compound; symmetry; theory; result
Ba3InScS6; R-3c; ML-r²SCAN+rVV10; bulk modulus B 57 GPa
Y3Al3Cu5Si3Ni12; P3m1; ML-r2SCAN meta-GGA; plasma energy ħω_p 3.59 eV
HfC on InAs(001); -; ML-r2SCAN meta-GGA; specific interfacial energy 0.83 J/m2
CsNbMoO6; Cc; ML-r2SCAN meta-GGA; E_f -2.53 eV per atom